At the ML-DFT (r2SCAN) level, crystalline HfAlN2 on top of a-Al2O3 (remark: a learned potential made the glass; this method failed a lab check) shows an effective work function of 3.44 eV.
At the ML-DFT (r2SCAN) level, AgW on top of a-Al2O3 (remark: a learned potential made the glass; this method failed a lab check) shows an effective work function of 3.98 eV.
At the ML-DFT (r2SCAN) level, crystalline MoC on top of a-HfSiO4 (remark: a learned potential made the glass; this method failed a lab check) shows an effective work function of 4.45 eV.
According to ML-DFT (r2SCAN), largely disordered CaOs on amorphous Al2O3 (remark: a learned potential made the glass; this method failed a lab check) has an effective work function of 3.26 eV.
At the ML-DFT (r2SCAN) level, crystalline Pt3Tc on top of a-Al2O3 (remark: a learned potential made the glass; this method failed a lab check) shows an effective work function of 5.32 eV.
At the ML-DFT (r2SCAN) level, crystalline V3Pt on top of a-HfO2, interfacial oxygen 2 nm⁻² (remark: a learned potential made the glass; this method failed a lab check) shows an effective work function of 4.00 eV.
At the ML-DFT (r2SCAN) level, crystalline AgIr on top of a-ZrO2 (remark: a learned potential made the glass; this method failed a lab check) shows an effective work function of 4.53 eV.
At the ML-DFT (r2SCAN) level, V3Ti on top of a-ZrO2 (remark: a learned potential made the glass; this method failed a lab check) shows an effective work function of 3.85 eV.
At the ML-DFT (r2SCAN) level, crystalline Mo3Sc on top of a-ZrO2 (remark: a learned potential made the glass; this method failed a lab check) shows an effective work function of 3.66 eV.
At the ML-DFT (r2SCAN) level, Ta3V on top of a-Al2O3 (remark: a learned potential made the glass; this method failed a lab check) shows an effective work function of 3.84 eV.
At the ML-DFT (r2SCAN) level, crystalline IrW on top of a-Al2O3 (remark: a learned potential made the glass; this method failed a lab check) shows an effective work function of 4.83 eV.
At the ML-DFT (r2SCAN) level, Nb3Hf on top of a-Al2O3, interfacial oxygen 2 nm⁻² (remark: a learned potential made the glass; this method failed a lab check) shows an effective work function of 3.83 eV.
At the ML-DFT (r2SCAN) level, crystalline HfWC2 on amorphous ZrO2 (remark: a learned potential made the glass; this method failed a lab check) shows an effective work function of 3.90 eV.
According to ML-DFT (r2SCAN), OsZr on top of a-Al2O3, interfacial oxygen 2 nm⁻² (remark: a learned potential made the glass; this method failed a lab check) has an effective work function of 3.73 eV.
According to ML-DFT (r2SCAN), Mo3Co on top of a-SiO2 (remark: a learned potential made the glass; this method failed a lab check) has an effective work function of 4.09 eV.
At the ML-DFT (r2SCAN) level, Ag3Cr on amorphous HfSiO4 with 7 O/nm² between them (remark: a learned potential made the glass; this method failed a lab check) shows an effective work function of 5.46 eV.
At the ML-DFT (r2SCAN) level, Hf3Ni on top of a-ZrO2 (remark: a learned potential made the glass; this method failed a lab check) shows an effective work function of 3.68 eV.
At the ML-DFT (r2SCAN) level, crystalline Y on amorphous Al2O3 with 4.5 O/nm² between them (remark: a learned potential made the glass; this method failed a lab check) shows an effective work function of 3.21 eV.
According to ML-DFT (r2SCAN), Os3Ta on top of a-SiO2 (remark: a learned potential made the glass; this method failed a lab check) has an effective work function of 4.35 eV.
At the ML-DFT (r2SCAN) level, AlTa on top of a-HfO2 (remark: a learned potential made the glass; this method failed a lab check) shows an effective work function of 3.58 eV.
At the ML-DFT (r2SCAN) level, crystalline Au3Ca on amorphous Al2O3 (remark: a learned potential made the glass; this method failed a lab check) shows an effective work function of 4.08 eV.
At the ML-DFT (r2SCAN) level, IrPb on top of a-HfO2 (remark: a learned potential made the glass; this method failed a lab check) shows an effective work function of 4.22 eV.
According to ML-DFT (r2SCAN), Ca3Au on top of a-Al2O3, interfacial oxygen 4.5 nm⁻² (remark: a learned potential made the glass; this method failed a lab check) has an effective work function of 3.29 eV.
At the ML-DFT (r2SCAN) level, crystalline Cr3Hf on amorphous Al2O3 with 7 O/nm² between them (remark: a learned potential made the glass; this method failed a lab check) shows an effective work function of 3.94 eV.
According to ML-DFT (r2SCAN), Zr3Nb on top of a-HfO2 (remark: a learned potential made the glass; this method failed a lab check) has an effective work function of 3.54 eV.
At the ML-DFT (r2SCAN) level, largely disordered W3La on top of a-Al2O3 (remark: a learned potential made the glass; this method failed a lab check) shows an effective work function of 3.44 eV.
At the ML-DFT (r2SCAN) level, VZr3 on top of a-HfO2 (remark: a learned potential made the glass; this method failed a lab check) shows an effective work function of 3.52 eV.
At the ML-DFT (r2SCAN) level, crystalline NiAu on amorphous HfO2 with 2 O/nm² between them (remark: a learned potential made the glass; this method failed a lab check) shows an effective work function of 5.33 eV.
According to ML-DFT (r2SCAN), CrNb on top of a-SiO2 (remark: a learned potential made the glass; this method failed a lab check) has an effective work function of 3.89 eV.
According to ML-DFT (r2SCAN), crystalline TlFeN2 on amorphous HfSiO4 with 7 O/nm² between them (remark: a learned potential made the glass; this method failed a lab check) has an effective work function of 5.23 eV.
According to ML-DFT (r2SCAN), BaTi on top of a-ZrO2, interfacial oxygen 7 nm⁻² (remark: a learned potential made the glass; this method failed a lab check) has an effective work function of 3.47 eV.
At the ML-DFT (r2SCAN) level, MgTa on top of a-ZrO2 (remark: a learned potential made the glass; this method failed a lab check) shows an effective work function of 3.53 eV.